Estimates, from a fitted model

# ML-estimated band gap [electron volts]; ML-estimated Debye temperature [K]
SiBi: 0.74 170
Nd2SiS5: 2.7 300
MgPtSeO6: 2.7 450
KNa2AsS4: 3.1 230
NaLaGeS4 (P21, monoclinic): 3.3 240
Ag6PSe5Cl (F-43m, cubic): 1.6 150
Cs2MnO2: 2.6 180
GaTe0.5Se0.5: 1.7 190
Sb0.25Bi0.75Br: 0.56 110
Tl3SrB2S10As: 2.2 190
Sc4Fe3Sb12Se6S21: 0.78 240
Ag3MoBrO4: 2.8 170
H4C6I0.08Cl0.92FO: 3.5 230
Ca0.75Cd0.25SiO3: 5.9 530
Rb2ZnTe2: 3.1 140
RbGaHgSe3: 2.2 150